# Approximate values from a learned model for known or invented materials (not simulated directly)

## SiNi₂O₄ (121) in Pnma
ML-r2SCAN results
surface energy: 1.46 J/m²

## Ag2AuGe in F-43m, (100) surface
ML-r2SCAN results
surface energy: 0.67 J/m²

## KMgBa₃ (130) in Pmc2₁
ML-r2SCAN+rVV10 results
surface energy: 0.34 J/m²

## Ir₇Ca₄Ge₆ (110) in Im3̄m
ML-r2SCAN results
surface energy: 1.50 J/m²